BaLaAlSe4(100) in P4/nbm, from the bulk band edges by ML-r2SCAN+rVV10 → ionization energy 5.91 eV
AgMgGaTe3(111) in C222_1, from the bulk band edges by ML-HSE06 → ionization energy 5.64 eV